amorphous Si47P16S37
functional: ML-r²SCAN
remark: a learned potential made the glass
static relative permittivity ε_r: 8.1

SrCuN [C2/c]
functional: ML-r²SCANh
formation energy per atom: -0.54 eV per atom

orthorhombic Ru2Si(001)/orthorhombic BaTiO3(010), lattice match 2
functional: ML-r²SCAN+rVV10
remark: this method failed a lab check
ideal work of separation: 1.42 J m⁻²

amorphous Al80Ca13Si7 oxide
functional: ML-r²SCAN+rVV10
remark: a learned potential made the glass
mass density ρ_m: 3.02 g/cm^3

amorphous U45Si42Y13 oxynitride with 40% N
functional: ML-HSE06
remark: a learned potential made the glass
predicted band gap E_g including band-tail states: 3.22 eV

Pd2AuBi2 [Immm, no. 71]
functional: ML-r²SCAN
resistivity ρ at 300 K: 25.3 μΩ cm

AlAs/GaAs0.1875Sb0.8125 on GaAs(001)
functional: ML-HSE06 with spin–orbit coupling
remark: this method failed a lab check
conduction band offset E_c(GaAs0.1875Sb0.8125) − E_c(AlAs): 0.12 eV

Li2Mn9GeO12 [P3m1, no. 156]
functional: ML-r²SCAN+U
hole effective mass: 4.6 m_0

P42/mnm MgF2(110) on P21212 Pd7Se4(010), fit 3
functional: ML-r²SCAN+rVV10
remark: this method failed a lab check
ideal work of separation: 0.51 J m⁻²

Ga5C4N [Immm, no. 71]
functional: ML-r²SCAN
G-modulus: 84 GPa

TlTaO4 [I4_1md, no. 109], V_Ta
functional: ML-r²SCAN with HSE06 band edges
remark: further charges may be stable
charge-state transition level (0/+) referenced to the VBM: 0.97 eV

Ba(110)/fluorite-type CdF2(110)
functional: ML-r²SCAN+rVV10
remark: this method failed a lab check
ideal work of separation: 2.40 J m⁻²